# Properties predicted by machine learning for materials that may not exist (not first-principles results)

ML-r2SCAN+rVV10 run on tetragonal SnO(001) on top of cubic C(111) (remark: this method failed a lab check) finished: ideal work of separation = 2.59 J/m²
ML-r2SCAN with HSE06 band edges run on V–Ga2AsSb(001) interface (remark: this method failed a lab check) finished: n-type SBH = 0.16 eV